Estimates for ideal, clean interfaces

Q: What does estimated r2SCAN+rVV10 give for the orthorhombic Cu$_{2}$SnTe$_{3}$(010)/tetragonal SnO$_{2}$(101) interface (remark: this method failed a lab check: work of separation)?
A: The work of separation W$_{sep}$ is 0.61 J/m².

Q: What does estimated r2SCAN+rVV10 give for R-3m Sr2NBr(10-14) on I4/mcm RbN3(112)?
A: The work of separation W$_{sep}$ is 0.48 J/m².

Q: What does estimated r2SCAN+rVV10 give for the AlB2-type ThNi$_{2}$(10$\bar{1}$1)/monoclinic Ni$_{5}$Ge$_{3}$(110) interface?
A: The work of separation W$_{sep}$ is 3.16 J/m².

Task: estimate the estimated r2SCAN+rVV10 result for the monoclinic Nb$_{6}$C$_{5}$(11$\bar{1}$)/bcc Li(100) interface.
Answer: work of separation W$_{sep}$ 2.45 J/m²